Approximate values from a learned model for possibly hypothetical materials.

We ran ML-r2SCAN+U+rVV10 on RbAsCl3 in P63/mmc and found that its m*_DOS (electrons) is 1.3 m0.
We ran ML-r2SCAN on SrSn2O5 in P212121, no. 19 and found that its hole DOS effective mass is 13 m0.
We ran ML-r2SCAN+rVV10 on PbZrO3(100) covered by ScPt3(110) and found that its shortest film–substrate distance is 2.0 angstrom.
When Ca2Zn2Cu4O7 in Pna21, no. 33 is calculated with ML-r2SCAN shifted to the HSE06 gap, the Δn(λ → ∞) is 0.20.
When Ca3OC in C222, no. 21 is calculated with ML-r2SCAN, the modulus of hydrostatic compression is 52 GPa.
We ran ML-r2SCAN on Sr5ThGa3H23 in Pnma and found that its binding energy of the electron polaron is 230 meV.
When Mg12SbTe10I in P-4m2 is calculated with ML-r2SCAN+rVV10, the predicted SOC-corrected band gap is 2.0 eV.
When monoclinic HfZrO4(102) [ferroelectric hafnia (210)] covered by ZrB2(10-11), lattice match 3 is calculated with ML-r2SCAN+rVV10, the shortest film–substrate distance is 1.6 angstrom.